Task: estimate the ML-r²SCAN+rVV10 result for K2PdFeSe4 in P2/m (remark: without LO-TO splitting).
Answer: top zone-centre optical mode 243 cm^-1

Q: What does ML-r²SCAN+rVV10 give for K2BiScSe4 in P2/m (remark: without LO-TO splitting)?
A: The top zone-centre optical mode is 231 cm^-1.

Task: estimate the ML-DFT (r2SCAN) result for Ge9Te4Se8S8 in P-1, no. 2 (remark: without LO-TO splitting).
Answer: top zone-centre optical mode 403 cm^-1

Task: estimate the ML-DFT (r2SCAN) result for K6Rb4Na10Hg5Sb10 in C2, no. 5 (remark: without LO-TO splitting).
Answer: top zone-centre optical mode 199 cm^-1

Task: estimate the ML-PBEsol+U result for Ba3Sr3Zn2Ge2O12 in C2/c, no. 15 (remark: without LO-TO splitting).
Answer: top zone-centre optical mode 766 cm^-1

Q: What does ML-hybrid DFT (HSE06) give for Pb2SeGeO6 in P-1, no. 2 (remark: without LO-TO splitting)?
A: The top zone-centre optical mode is 850 cm^-1.

Q: What does ML-DFT (r2SCAN) give for NiSi in Pbca, no. 61 (remark: without LO-TO splitting)?
A: The top zone-centre optical mode is 429 cm^-1.

Q: What does ML-DFT (r2SCAN) give for Sr3AlHTe4 in I4/mcm, no. 140 (remark: without LO-TO splitting)?
A: The top zone-centre optical mode is 840 cm^-1.